These calculated values have been blurred a little, so none is exact

## 4H-SiC, O atom occupying a C site next to a Sc atom occupying a Si site
approximate HSE06 results
0/-1 level relative to the VBM: 2.48 eV